Estimates, from a fitted model

For each compound: ML-estimated melting temperature [K]; ML-estimated Debye temperature [kelvin]; ML-estimated bulk modulus [GPa]; ML-estimated average atomic volume [Å³]; ML-estimated thermal conductivity [W/(m K)]
Si8C5O3 | 1948 813 150 11.7 31.8
Bi0.96Sb0.04 (R-3m) | 543 121 34.3 35 9.1
K2Sm6SiO12 | 2105 380 113 15.1 1.38
PtRb2Br6 (P2_1/c) | 779 122 13.7 32 0.63
AlP2 | 1422 533 84 17.7 8.5
AgP | 983 235 65 19.2 1.42
MgK2Br4 | 831 183 18.3 32 1.02
NaAs2S3 | 644 215 18.1 24 1.38
YRb3Br6 (Fm-3m) | 1020 131 13.0 40 0.72
Sn2SbN2I3 | 747 154 26.8 30 1.11
SmS2 (P6/mmm) | 1865 317 84 21 2.04
Ca3Sb3N7 | 1298 410 97 14.7 5.9
RbCl2 | 532 144 12.2 33 0.82
B3O7 | 427 372 16.0 12.4 6.6
Mn2Te | 1288 213 44.1 18.9 3.58
LaTlAg2S3 | 1151 189 42.0 24 0.441